Predictions of a model fitted to DFT (not calculations).

ML-r²SCAN+rVV10 predicts that K3CuSe13 (P2/c) has a distance to the next valence band of 0.005 eV.
ML-r²SCAN+rVV10 gives Na$_{3}$Sr$_{3}$Hg$_{4}$Se$_{3}$Br$_{11}$ (No. 4) a distance to the next valence band of 0.002 eV.
ML-r²SCAN+rVV10 gives TlGaBr$_{4}$ (No. 14) a distance to the next valence band of 0.001 eV.
ML-r2SCAN meta-GGA gives CsLa(MoO$_{4}$)$_{2}$ (No. 148) a distance to the next valence band of 0.000 eV.
ML-r²SCAN+rVV10 predicts that Tl2SeCl2 (P-1) has a distance to the next valence band of 0.388 eV.
ML-r²SCAN+rVV10 predicts that Tl$_{2}$Ac$_{2}$Hf$_{3}$O$_{10}$ (No. 139) has a distance to the next valence band of 0.007 eV.
ML-r²SCAN+rVV10 gives Ta2SI6O3 (P2/c) a distance to the next valence band of 0.021 eV.
ML-r²SCAN+rVV10 gives HfI$_{2}$O$_{6}$F$_{2}$ (No. 4) a distance to the next valence band of 0.005 eV.
ML-r²SCAN+rVV10 gives Rb3AlBi2 (Ibam) a distance to the next valence band of 0.049 eV.
ML-r²SCAN+rVV10 gives FrRb2SrPb2Cl9 (P4) a distance to the next valence band of 0.814 eV.
ML-r2SCAN meta-GGA predicts that Ta$_{2}$RuPdSn$_{2}$ (No. 122) has a distance to the next valence band of 0.003 eV.
ML-r2SCAN meta-GGA predicts that SrAs$_{2}$O$_{6}$ (No. 62) has a distance to the next valence band of 0.000 eV.
ML-r²SCAN+rVV10 predicts that NaPH$_{2}$S$_{2}$ (No. 12) has a distance to the next valence band of 0.097 eV.
ML-r2SCAN meta-GGA predicts that Gd6OsO12 (R-3) has a distance to the next valence band of 0.065 eV.
ML-r2SCAN meta-GGA predicts that Ba$_{2}$Y$_{2}$S$_{5}$ (No. 62) has a distance to the next valence band of 0.004 eV.
ML-r²SCAN+rVV10 predicts that Rb$_{2}$PuI$_{2}$Cl$_{4}$ (No. 87) has a distance to the next valence band of 0.075 eV.